Estimates, from a fitted model

For each compound: ML-estimated atomic volume Ω [Å³/atom]; ML-estimated total thermal conductivity [W/(m K)]; ML-estimated bulk modulus [GPa]; ML-estimated highest optical mode frequency [cm-1]
LiNCr0.04Si1.96O6, 12.0 3.38 42 1488
Ho3KSb5, 29 9.1 49 185
Ge<sub>3</sub>NOF<sub>7</sub>, 13.6 1.81 30 1078
Li<sub>0.2</sub>K<sub>1.8</sub>CoP<sub>2</sub>H<sub>6</sub>O<sub>8</sub>, 11.4 1.55 32 2575
Ba<sub>2</sub>V<sub>4</sub>Sr<sub>3</sub>O<sub>15</sub>, 14.8 1.66 65 925
Na2CuGe2O6, 13.1 3.39 63 893
Ag<sub>2</sub>TlF<sub>5</sub>, 14.9 0.92 56 414
CsF4K3, 21 1.87 30 205
Ce<sub>0.95</sub>Sm<sub>0.05</sub>Si<sub>2</sub>, 20 16.3 90 417
C<sub>22</sub>H<sub>4</sub>Cl<sub>8</sub>O<sub>2</sub>, 14.2 3.15 11 3215
CoAs<sub>2</sub>P<sub>2</sub>O<sub>14</sub>, 13.9 3.94 36 1204
InW<sub>4</sub>Se<sub>4</sub>Te<sub>4</sub>, 24 2.03 55 283
Ba<sub>2</sub>FeTe<sub>3</sub>, 35 0.81 31 198
KEu0.1Na1.9, 50 37.3 5.8 153
SnPOCl<sub>7</sub> [Pbca, No. 61], 28 0.82 10 956
SrPdBrF<sub>3</sub>, 18.3 1.40 48 488
LiH<sub>4</sub>SKO<sub>5</sub>, 11.2 0.87 24 2772
Pr<sub>2</sub>Al<sub>6</sub>B<sub>8</sub>CO<sub>26</sub>, 9.4 5.1 170 1577
CsTeF5, 19.7 0.62 13 566
CrCsO7V2, 15.0 1.95 54 959
DyAl<sub>3</sub>(NdO<sub>3</sub>)<sub>4</sub>, 11.7 3.03 180 755
Te<sub>3</sub>BPd<sub>3</sub> [Fd-3m, No. 227], 20 10.2 66 605
YbYTe<sub>3</sub>, 32 0.99 43 171
Ga<sub>2</sub>PtI<sub>8</sub>, 39 0.67 12 260